Learned estimates of DFT results for possibly hypothetical materials (not first-principles results)

Calculations on Ba3CaGeN4 [P212121] with ML-DFT (r2SCAN) (remark: without LO-TO splitting) yield a highest-frequency Γ mode without LO–TO splitting of 630 1/cm.
Calculations on Si15Sb5C18 [C222] with ML-DFT (r2SCAN) (remark: without LO-TO splitting) yield a highest-frequency Γ mode without LO–TO splitting of 1021 1/cm.
Calculations on Y6SiSe5 [C2/m] with ML-DFT (r2SCAN) (remark: without LO-TO splitting) yield a highest-frequency Γ mode without LO–TO splitting of 293 1/cm.
With ML-r²SCAN+rVV10, we obtain for sodium lithium calcium bromide (NaLiCaBr4) [Imma] (remark: without LO-TO splitting) a highest-frequency Γ mode without LO–TO splitting of 281 1/cm.
With ML-DFT (r2SCAN), we obtain for Er2SiO4S [Cmce] (remark: without LO-TO splitting) a highest-frequency Γ mode without LO–TO splitting of 1012 1/cm.
With ML-DFT (r2SCAN), we obtain for hafnium tin lead oxide (Hf6Sn4Pb5O25) [Cmmm] (remark: without LO-TO splitting) a highest-frequency Γ mode without LO–TO splitting of 799 1/cm.
With ML-DFT (r2SCAN), we obtain for AgPd5 intermetallic [P6/mmm] (remark: without LO-TO splitting) a highest-frequency Γ mode without LO–TO splitting of 226 1/cm.
With ML-DFT (r2SCAN), we obtain for Ag5AlS4 [Cc] (remark: without LO-TO splitting) a highest-frequency Γ mode without LO–TO splitting of 449 1/cm.
Calculations on Ba6GeRu2O12Br2 [P-3m1] with ML-DFT (r2SCAN) (remark: without LO-TO splitting) yield a highest-frequency Γ mode without LO–TO splitting of 820 1/cm.
With ML-DFT (r2SCAN), we obtain for SrMgVO5 [P-1] (remark: without LO-TO splitting) a highest-frequency Γ mode without LO–TO splitting of 971 1/cm.
With ML-r²SCAN+rVV10, we obtain for Ba2Na6Sr3Ge3O14 [P1] (remark: without LO-TO splitting) a highest-frequency Γ mode without LO–TO splitting of 751 1/cm.
With ML-r²SCAN+rVV10, we obtain for Rb3TaMn6Se4S6 [P2] (remark: without LO-TO splitting) a highest-frequency Γ mode without LO–TO splitting of 377 1/cm.